# Predictions of a model fitted to DFT for possibly hypothetical materials

Task: estimate the ML-r2SCAN+rVV10 shifted to the HSE06 gap result for C3H5N13O2 in C2/c.
Answer: direct optical absorption onset E_onset at 1 μm⁻¹ 4.5 eV

Task: estimate the ML-r2SCAN shifted to the HSE06 gap result for Ba3Ra4SrO8 in P-1.
Answer: direct optical absorption onset E_onset at 1 μm⁻¹ 3.7 eV